Predictions of a model fitted to DFT for materials that may not exist:

[ML-DFT (r2SCAN)] GaNbO4 in I41md: splitting of the top two valence bands = 0.457 eV
[ML-r2SCAN+rVV10] WMo3Se4S4 in P-6m2: electron DOS mass mde = 1.56 m0
[ML-r2SCAN shifted to the HSE06 gap] Sn3Zn3Ba3Se8S4 in P31: birefringence in the long-wavelength limit = 0.039
[ML-DFT (r2SCAN)] Mo3Ti2Ta3Er4 in R-3m: lightness (L*) = 80.5
[ML-DFT (r2SCAN)] TlLiRbF5 in C2/m: splitting of the top two valence bands = 0.006 eV
[ML-r2SCAN+U] Bi7Co3O13I in R-3m: vibrational free energy F_vib at T = 100 K = 44.1 meV per atom
[ML-DFT (r2SCAN)] Mn3Au in Cmcm: E(lowest non-FM order) − E(FM) = -190 meV per magnetic atom
[ML-r2SCAN+U+rVV10 shifted to the HSE06 gap] VLiRbCl6 in P312: η_max of an ideal 0.5 μm thick solar cell (direct transitions only) = 9.1 %
[ML-r2SCAN+rVV10 and r2SCAN] Sr4SiP4 in I-4: hole polaron stabilization energy = 48 meV
[ML-DFT (r2SCAN)] OPt6Ga12 in R-3m: R(633 nm) = 58.0 %
[ML-hybrid DFT (HSE06)] LaP3O9 in Cc: electronic polarizability volume = 15.3 Å³ per formula unit
[ML-DFT (r2SCAN)] Rh2TaAs in Immm: solar absorptance of an opaque sample = 44.2 %
[ML-DFT (r2SCAN)] Pd8Ir3Ag2CoIn8 in I4/mmm: average interband contribution to Im(ε) in the 800–2500 nm range = 39.1
[ML-r2SCAN+U shifted to the HSE06 gap] NiMg2F6 in P42/mnm: static index of refraction (electronic only) = 1.426
[ML-DFT (r2SCAN)] Zn8NbTa3 in P3m1: DOS at EF with SOC = 0.375 per eV per atom
[ML-r2SCAN+rVV10] Ir (001)/Ca-ended CaTiO3 (010) (remark: this method failed a lab check): work of adhesion (lesser of the work of separation and twice the metal surface energy) = 1.42 J/m^2
[ML-DFT (r2SCAN)] KRb3Sc3BiSe8 in P-1: total magnetic moment per atom = 0.000 μB/atom
[ML-r2SCAN and HSE06] Cu2BiNaH8 in I422: piezoelectric coefficient d33 maximized over crystal orientation = 0.6 pC/N
[ML-DFT (r2SCAN)] Ir3Ti2Si in R-3m: DOS at EF with SOC = 0.67 per eV per atom
[ML-r2SCAN+rVV10] KCl (100) (Fm-3m) with a SrAgP (10-10) (P63/mmc) overlayer: interface dipole = 1.31 eV
[ML-DD-RSH-CAM] TiHf15O32 in Im-3m, antisite O on the Hf sublattice (OHf) (remark: further charges may be stable): (0/1−) defect level below the bottom of the conduction band = 3.16 eV
[ML-DFT (r2SCAN)] Tm4Te3As4Se in P-3: lowest volume plasmon energy Ep = 16.7 eV
[ML-r2SCAN+rVV10] Cs2HgAt4 in P21/m: ΔE to next CB = 0.63 eV
[ML-r2SCAN+rVV10 and r2SCAN] InYSe3 in Cmc21: max. piezo charge constant d (shear mode) = 9.5 pC/N